Machine-learning estimates, not calculations

Q: What does surrogate HSE06 give for a nearest-neighbor pair of N replacing an O atom and C on the Cu site in cuprite Cu2O?
A: The binding energy with pair and constituents neutral is 2.38 eV.

Q: What does estimated HSE06 give for Ca substituting for Zr paired with interstitial O at nearest-neighbour distance in monoclinic ZrO2 (P21/c) (remark: shallow levels aren't counted)?
A: The E(+1/0) − E_VBM is 0.84 eV.